Surrogate-model predictions

| Crystal | Symmetry | System | Theory | Remark | (+2/+1) level measured from the valence band maximum [eV] |
|---|---|---|---|---|---|
| quartz (SiO2) | P3221 | nearest-neighbor pair of a sodium atom at an interstitial site and interstitial nitrogen | surrogate HSE06 | shallow levels aren't counted | 1.07 |